Estimates, from a fitted model

For each compound: ML-estimated mean atomic volume [Å³]; ML-estimated heat conductivity [W/(m K)]; ML-estimated melting point [kelvin]; ML-estimated Debye temperature [kelvins]; ML-estimated Young's modulus [GPa]
Lu₀.₈Sc₀.₂FeO₃ 11.16 3.99 1930 479 223
Cs2WTeO6 18.96 0.90 1085 197 43.2
K₂LiInBr₆ 30.7 0.55 747 157 20.8
LiSb4LaO12 12.56 4.15 1619 442 157
Hg₃Sb₂F₁₂ 15.33 0.62 597 172 33.2
CaCdSnS₄ (Ama2) 24.6 1.20 1208 243 49.9
AsH₉C₄BrO₃F 10.86 1.14 386 263 17.7
LuTe₃ (lutetium tritelluride) (Cmcm) 29.0 24.9 1342 167 59